Estimated by a model fitted to DFT

Task: estimate the surrogate r2SCAN+rVV10 result for LaCuO₃(011̄2) on CaSe(100) (remark: this method failed a lab check: work of separation).
Answer: work of separation 1 J/m²

Task: estimate the surrogate r2SCAN+rVV10 result for I4/mmm K2UO4(001) on P42/mnm MgF2(100).
Answer: work of separation 0.28 J/m²

Q: What does surrogate r2SCAN+rVV10 give for Cu(111) on Bi₄Te₃(101̄4) (remark: this method failed a lab check: work of separation)?
A: The work of separation is 1.49 J/m².

Q: What does surrogate r2SCAN+rVV10 give for HoS(100) on rhombohedral BaTiO₃(112̄0) (remark: this method failed a lab check: work of separation)?
A: The work of separation is 1.57 J/m².

Q: What does surrogate r2SCAN+rVV10 give for P63/mmc Ti(0001) on Pm-3m ZrIr3(100)?
A: The work of separation is 6.76 J/m².

Q: What does surrogate r2SCAN+rVV10 give for a film of Na(110) on RuO₂(101) (remark: this method has passed no lab check, and failed one on pairs that react)?
A: The work of separation is 1.94 J/m².

Task: estimate the surrogate r2SCAN+rVV10 result for TaNi₃(100) on SrMg₂As₂(0001) (remark: this method failed a lab check: work of separation).
Answer: work of separation 1.76 J/m²

Task: estimate the surrogate r2SCAN+rVV10 result for ZrRh₃(111) on In(101).
Answer: work of separation 2.97 J/m²